Estimated by a model fitted to DFT

* Pd5B2(100)/Y3Ge4(001): ML-predicted r2SCAN+rVV10 interfacial work of separation 3.1 J/m2
* Au(111)/TaC(001) interface: ML-predicted r2SCAN+rVV10 (remark: this method has passed no lab check, and failed one on pairs that react) interfacial work of separation 1.8 J/m2
* Fm-3m Cs2PbCl6(111) on P-3m1 SnS2(0001): ML-predicted r2SCAN+rVV10 interfacial work of separation 0.2 J/m2
* Zr2Se(010)/Sr(10-10): ML-predicted r2SCAN+rVV10 interfacial work of separation 1.5 J/m2
* Nb2Se3(10-1)/TmAu(100): ML-predicted r2SCAN+rVV10 interfacial work of separation 2 J/m2
* VIr3(110)/HoHg(100): ML-predicted r2SCAN+rVV10 interfacial work of separation 4.6 J/m2
* Pd7Se4(110)/RbDyO2(10-11): ML-predicted r2SCAN+rVV10 (remark: this method failed a lab check: work of separation) interfacial work of separation 0.9 J/m2
* I4/mmm Pt2Si(100) on I4/mmm TiAl3(101): ML-predicted r2SCAN+rVV10 interfacial work of separation 3.6 J/m2
* Na(110)/FeAs2(101): ML-predicted r2SCAN+rVV10 (remark: this method failed a lab check: work of separation) interfacial work of separation 1.3 J/m2
* ThOS(001)/BaHBr(001): ML-predicted r2SCAN+rVV10 interfacial work of separation 0.3 J/m2
* LaRh(010)/tetragonal PbTiO3(100): ML-predicted r2SCAN+rVV10 (remark: this method failed a lab check: work of separation) interfacial work of separation 2.8 J/m2
* Fm-3m Al(111) on Fddd TiGe2(010): ML-predicted r2SCAN+rVV10 interfacial work of separation 2.1 J/m2
* V(100)/LaZn(110): ML-predicted r2SCAN+rVV10 interfacial work of separation 2.6 J/m2
* Ta3AlC2(0001)/PtSe2(0001): ML-predicted r2SCAN+rVV10 interfacial work of separation 2.3 J/m2
* NdMg2(110)/Ta2Se3(10-1): ML-predicted r2SCAN+rVV10 interfacial work of separation 1.5 J/m2
* Ru(0001)/Tl(10-10): ML-predicted r2SCAN+rVV10 interfacial work of separation 2.4 J/m2
* Ta2N(0001)/Hf3Al3C5(0001): ML-predicted r2SCAN+rVV10 interfacial work of separation 3.9 J/m2
* TbZn(110)/LaSb(100): ML-predicted r2SCAN+rVV10 interfacial work of separation 1.5 J/m2
* FeAl6(111)/Fe(110): ML-predicted r2SCAN+rVV10 interfacial work of separation 4 J/m2
* I4/mcm Mo2B(101) on R-3m SrSn2As2(0001): ML-predicted r2SCAN+rVV10 interfacial work of separation 1.9 J/m2
* TiW(110) [bcc (110)]/AgTcO4(001): ML-predicted r2SCAN+rVV10 (remark: this method failed a lab check: work of separation) interfacial work of separation 4 J/m2
* Zr5Al3C(0001)/rhombohedral Al2O3(0001): ML-predicted r2SCAN+rVV10 (remark: this method failed a lab check: work of separation) interfacial work of separation 2.6 J/m2
* Ta5B6(010)/Ca2AsI(10-14): ML-predicted r2SCAN+rVV10 (remark: this method failed a lab check: work of separation) interfacial work of separation 1.4 J/m2
* Ni3Si(110)/SrCaSn(100): ML-predicted r2SCAN+rVV10 (remark: this method failed a lab check: work of separation) interfacial work of separation 2.2 J/m2
* Mg(0001)/AlInP2(001) [zincblende (100)]: ML-predicted r2SCAN+rVV10 (remark: this method failed a lab check: work of separation) interfacial work of separation 1.1 J/m2
* Nb(100)/Ba2ZnSb2(010): ML-predicted r2SCAN+rVV10 (remark: this method failed a lab check: work of separation) interfacial work of separation 1.2 J/m2
* Ru(10-11)/ScAl3(100): ML-predicted r2SCAN+rVV10 interfacial work of separation 4.5 J/m2
* P2/c YTaO4(001) on Fm-3m CaF2(110): ML-predicted r2SCAN+rVV10 interfacial work of separation 1 J/m2
* Fm-3m Rh(100) on P-421m BaS3(001): ML-predicted r2SCAN+rVV10 (remark: this method failed a lab check: work of separation) interfacial work of separation 2.9 J/m2
* Hf5Te4(110)/IrO2(100): ML-predicted r2SCAN+rVV10 interfacial work of separation 2.6 J/m2
* ScPd3(110)/ZrMo2(100): ML-predicted r2SCAN+rVV10 interfacial work of separation 4.4 J/m2
* WN(0001)/Al2Ge2O7(110): ML-predicted r2SCAN+rVV10 (remark: this method failed a lab check: work of separation) interfacial work of separation 2.1 J/m2